Machine-learning estimates:

At the ML-r²SCAN+rVV10 level, the (010) surface of CaSnS2 (Pmn21) shows a surface energy σ of 0.48 J/m^2.